W3Se5S5 (P1, triclinic), temperature: 300 K
functional: ML-r2SCAN+rVV10
isotopically pure lattice thermal conductivity: 15.4 W/(m K)

Mn impurity in Co at T = 900 K
functional: ML-DFT (r2SCAN)
free energy of segregation to grain boundaries: -0.25 eV

Ti0.63Ge0.15Si0.14La0.08Ox glass
functional: ML-r2SCAN with HSE06's shift
remark: a learned potential made the glass; this method failed a lab check
predicted Tauc gap: 4.25 eV

Li8PuO6 (lithium plutonium oxide) (R-3, rhombohedral)
functional: ML-hybrid DFT (HSE06)
predicted band gap: 3.33 eV

LiAsP2S7 (C2, monoclinic)
functional: ML-r2SCAN+rVV10
hole mass: 1.71 m_e

Zr-Zn compound Zr6Zn7 (R-3m, rhombohedral)
functional: ML-DFT (r2SCAN)
shear modulus: 61 GPa

P63/mmc Ru(10-10) on I4/mmm La2O2Te(103), fit 4
functional: ML-r2SCAN+rVV10 with HSE06 band edges
remark: this method failed a lab check
electron barrier: 1.42 eV

HfMo2 contact to Si(111)
functional: ML-r2SCAN with HSE06 band edges
remark: this method failed a lab check
electron barrier: 0.33 eV

ordered ZnGe0.5Si0.5N2 (I-4, tetragonal), lithium at the zinc position
functional: ML-r2SCAN with HSE06 band edges
remark: further charges may be stable
transition level above valence band (0/-1): 0.68 eV

PbSnO3–PbTi0.25Hf0.75O3 heterointerface, coherently strained to (001)-oriented Ba0.5Sr0.5Zr0.25Hf0.75O3
functional: an ML model of a dielectric-dependent hybrid with spin–orbit coupling
remark: this method failed a lab check
electron barrier from the first layer into the second: 0.62 eV

Sn8Ti(TeCN)7NTeNi8 (Cm, monoclinic)
functional: ML-HSE06+D3
predicted band gap: 0.36 eV

bcc molybdenum, dilute Ag impurity
functional: ML-DFT (r2SCAN)
heat of solution from its element: 1.98 eV

Zr3Si2 contact to 6H-SiC(0001)
functional: ML-r2SCAN with HSE06 band edges
remark: this method failed a lab check
electron barrier: 0.75 eV

a-Al2O3 with an Ir3La overlayer, with 7 interfacial O atoms per nm²
functional: ML-DFT (r2SCAN)
remark: a learned potential made the glass; this method failed a lab check
effective work function: 4.40 eV

Zr2Pd contact to AlGaSb2(110)
functional: ML-DFT (r2SCAN)
interface energy: 0.06 J/m²

Hf3GeC5 (Cmcm, orthorhombic), (001) slab
functional: ML-DFT (PBEsol)
work function: 4.49 eV

BaCaPBr (R3m), (0001) surface, from the bulk band edges
functional: ML-r2SCAN+rVV10
ionization potential: 4.76 eV

Mg2Ta2Se5 (magnesium tantalum selenide) (Pca21, orthorhombic)
functional: ML-r2SCAN+rVV10
predicted band gap: 0.25 eV

In (indium) (Cmce, orthorhombic), dilute Ir impurity
functional: ML-r2SCAN+rVV10
heat of solution from its element: 0.47 eV

Ca-Co-Ga compound CaCo2Ga (Pmma, orthorhombic), (001) slab
functional: ML-RPBE
adsorption energy of H by RPBE: -0.21 eV

amorphous As39Sb6Ga9Te46
functional: ML-r2SCAN+rVV10
remark: a learned potential made the glass
formation energy: 0.02 eV/atom

TaPtB (tantalum platinum boride) (Fd-3m, cubic)
functional: ML-DFT (r2SCAN)
bulk modulus: 294 GPa

TaN(100)–1L BiOCl interface
functional: ML-r2SCAN+rVV10
unrelaxed work of separation: 1.20 J/m²

Ga–Si–Se glass (9 at.% Ga, 21 at.% Si and 70 at.% Se)
functional: ML-r2SCAN+D3
remark: a learned potential made the glass
formation energy: -0.36 eV/atom

amorphous Co56B18Pa26
functional: ML-DFT (r2SCAN)
remark: a learned potential made the glass
formation energy: -0.11 eV/atom

Im-3m Na(110) on Fm-3m ZrO2(111)
functional: ML-r2SCAN+rVV10
remark: this method failed a lab check
work of separation: 0.51 J/m²

NiSi2(111)–1L WSSe (Se side down) interface
functional: ML-r2SCAN+rVV10
unrelaxed work of separation: 0.36 J/m²

RbBaHf6N9 (rubidium barium hafnium nitride) (P312, trigonal), nitrogen on the hafnium site
functional: ML-hybrid DFT (HSE06)
remark: further charges may be stable
transition level above valence band (+1/0): 0.83 eV

In–Ge–Sb–Se glass (4 at.% In, 47 at.% Ge, 9 at.% Sb and 40 at.% Se)
functional: ML-DFT (r2SCAN)
remark: a learned potential made the glass
static dielectric constant: 24.2

InTaTe4 (Pbam), (211) surface
functional: ML-DFT (r2SCAN)
work function: 4.91 eV

Na2ZnTiO4 (sodium zinc titanium oxide) (Pc, monoclinic)
functional: ML-DFT (r2SCAN)
mean lattice thermal conductivity with one isotope of each element at 300 K by the Boltzmann equation in r2SCAN: 6.2 W/(m K)

Ag3SbS4 (I-42m, tetragonal), V_Ag migration, path: the easiest
functional: ML-r2SCAN on a learned potential's paths
migration barrier: 0.39 eV